Machine-learning estimates, not calculations

Task: estimate the estimated HSE06 result for lanthanum incorporated on the hafnium sublattice next to an oxygen interstitial in orthorhombic hafnium dioxide (Pca2₁, No. 29).
Answer: pair binding energy (energy released on pairing) for Fermi level at the host's own trapped hole's level 0.51 eV

Q: What does ML-HSE06 give for chlorine incorporated on the carbon sublattice next to magnesium incorporated on the carbon sublattice in 4H-carborundum (P6₃mc, No. 186)?
A: The pair binding energy (energy released on pairing) for Cl_C²⁺ + Mg_C⁻ -> (Cl_C–Mg_C)⁺ is 2.79 eV.

Q: What does ML-HSE06 give for chlorine incorporated on the oxygen sublattice next to carbon in an interstitial position in β-gallia?
A: The pair binding energy (energy released on pairing) for Cl_O⁺ + Cᵢ⁰ -> (Cl_O–Cᵢ)⁺ is -0.08 eV.